Estimated by a model fitted to DFT

* film of tetragonal MnPt(001) on orthorhombic Rb2Se3(010): ML-estimated r2SCAN+rVV10 (remark: this method failed a lab check: work of separation) separation work 1.3 J m-2
* film of cubic Ac(110) on cubic C(110): ML-estimated r2SCAN+rVV10 (remark: this method failed a lab check: work of separation) separation work 2.6 J m-2
* film of cubic ScPd3(100) on cubic YPt3(100): ML-estimated r2SCAN+rVV10 separation work 5.2 J m-2
* film of monoclinic YNbO4(010) on cubic K2Pt(110): ML-estimated r2SCAN+rVV10 separation work 0.7 J m-2
* Pm-3m MgPd(110) on P6/mmm CoSn(10-10): ML-estimated r2SCAN+rVV10 separation work 2.4 J m-2
* film of tetragonal CoPt(100) on tetragonal Ga2AsP(112) [zincblende (110)]: ML-estimated r2SCAN+rVV10 (remark: this method failed a lab check: work of separation) separation work 2.4 J m-2
* Pnma SrSnO3(010) on Fm-3m NdN(100): ML-estimated r2SCAN+rVV10 separation work 2.1 J m-2
* Pm-3m HoTl(111) on P63mc BeO(0001)A: ML-estimated r2SCAN+rVV10 (remark: this method failed a lab check: work of separation) separation work 2.2 J m-2